Rough figures, taken from calculations and perturbed at random

Within approximate HSE, a substitutional C impurity at the O site neighboring the H interstitial in o-HfO2 (Pca21) is found to have a (+1/-1) charge transition level above the VBM of 3.24 eV.

A substitutional Cl impurity at the O site neighboring a substitutional Mg impurity at the Zr site in monoclinic ZrO2 (P21/c) was studied in approximate HSE, where its (-1/-2) charge transition level above the VBM equals 5.1 eV.

B on Si's site next to Mg on Si's site in 4H-SiC (P63mc) was studied in approximate HSE (remark: B_Si–Mg_Si can rearrange into a lower defect), where its (-2/-3) charge transition level above the VBM equals 1.83 eV.

Within approximate HSE, a substitutional As impurity at the N site neighboring a substitutional C impurity at the N site in GaN is found to have a (+2/+1) charge transition level above the VBM of 0.78 eV.

A substitutional Mg impurity at the Al site neighboring a substitutional Mg impurity at the Al site in rhombohedral LaAlO3 (R-3c) was studied in approximate HSE (remark: the host may rearrange around Mg_Al–Mg_Al(+2); the host may rearrange around Mg_Al–Mg_Al(+1)), where its (+2/+1) charge transition level above the VBM equals 0.37 eV.

B on N's site next to O on N's site in h-BN (P63/mmc) was studied in approximate HSE, where its (+1/0) charge transition level above the VBM equals 2.17 eV.